# Approximate values from a learned model for possibly hypothetical materials

ZnPdMoO<sub>6</sub> (space group P-31c) by ML-r2SCAN (remark: without LO-TO splitting) -> highest optical phonon frequency at Γ 760 1/cm
CsReOF<sub>6</sub> (space group P2<sub>1</sub>/c) by ML-r2SCAN (remark: without LO-TO splitting) -> highest optical phonon frequency at Γ 1031 1/cm
RbTlGeSe<sub>2</sub>S (space group C2/m) by ML-r²SCAN+rVV10 (remark: without LO-TO splitting) -> highest optical phonon frequency at Γ 380 1/cm
K<sub>5</sub>NaAgHgP<sub>3</sub> (space group P2<sub>1</sub>/m) by ML-r²SCAN+rVV10 (remark: without LO-TO splitting) -> highest optical phonon frequency at Γ 329 1/cm